# ML estimates for possibly hypothetical materials (not simulated directly)

| Crystal | Symmetry | System | Theory | Surface energy per unit area [J/m²] |
|---|---|---|---|---|
| Pd8CrSb2 | C2/m | (51-1) surface | ML-r²SCAN | 1.24 |
| Ta3Zr | Pm-3n | (321) surface | ML-r²SCAN | 2.29 |
| AgCu3InS5 | P1 | (001) surface | ML-r2SCAN+rVV10 | 0.59 |
| N2O3 (nitrous anhydride) | P-3m1 | (01-11) surface | ML-r²SCAN | 0.03 |
| PtSn2 | Fm-3m | (210) surface | ML-GGA-PBEsol | 0.75 |
| CPN3 | Cmcm | (131) surface | ML-r2SCAN+rVV10 | 0.32 |
| Rh2AsS2 | P212121 | (102) surface | ML-r2SCAN+rVV10 | 1.22 |
| MgSnI6 | R3 | (02-21) surface | ML-r2SCAN+rVV10 | 0.18 |